# Predictions of a model fitted to DFT for known or invented materials (not simulated directly)

(110) Hf₄Pd surface (I4/mmm, No. 139) / ML-DFT (r2SCAN) / E_vac − E_F: 4.01 eV
(102) HfCa₂Co₂GaInSn₂ surface (Amm2, No. 38) / ML-DFT (r2SCAN) / surface energy: 1.09 J/m²
Dy2Pd(SeO4)2(TeO3)2 (P-1) / ML-hybrid DFT (HSE06) / high-frequency dielectric constant: 3.42
SrPa₂O₆ (Immm, No. 71), praseodymium substituting for strontium / ML-hybrid DFT (HSE06) (remark: further charges may be stable; 4f levels left out) / transition level ε(+1/0) measured from the VBM: 3.94 eV
Pnma YF3(101) on Fm-3m K2Pt(111) / ML-r2SCAN+rVV10 (remark: this method failed a lab check) / work of separation: 0.51 J/m²
RbGaTi₂O₆ (C2/c, No. 15) / ML-DFT (r2SCAN) / estimated electronic band gap: 4.09 eV
CeIrGa (Pnma, No. 62) / ML-DFT (r2SCAN) / unscreened plasma frequency: 2.32 eV
MgI₂(0001)/NaBr(100) stack / ML-r2SCAN+rVV10 (remark: this method failed a lab check) / work of separation: 0.18 J/m²